Machine-learning estimates, not calculations

crystal	system	functional	remark	result
θ-Al2O3	germanium in place of one aluminum atom paired with a nitrogen atom occupying an oxygen site	surrogate HSE06	shallow levels aren't counted	+1/0 thermodynamic level (from VBM) 1.5 eV
monoclinic HfO2	first-neighbour pair formed by Fe at an interstitial site and In occupying one Hf site	ML-predicted HSE06	shallow levels aren't counted	-2/-3 ionization level above the VBM 5.5 eV